Estimates, from a fitted model

For each compound: ML-estimated band gap [eV]; ML-estimated shear modulus [GPa]
TlCu4As5S11, 1.71, 19.1
Pt0.15Sm0.85PS, 1.04, 48.1
Na3MgMnN3, 1.07, 34.6
MgTe3, 0.86, 15.2
Sm2Pt8Se2S9, 1.04, 35.5
ErAgS2, 2.50, 24.5
Rb2KMoCl6, 2.92, 7.9
Na0.95Ag0.05H6ClO5, 4.94, 9.1
Rb2Ba2TePdBr12, 2.12, 6.5
Mg2GeN2O, 4.28, 74
Sr2SmTaO6, 4.44, 71
AsPRh, 0.97, 103
K2ZnC3.92O0.08N4, 6.86, 3.96
La2Mn2S2O3, 1.74, 46.0
YCdBrO2, 3.88, 30.4
LiMgHSO5, 7.93, 37.5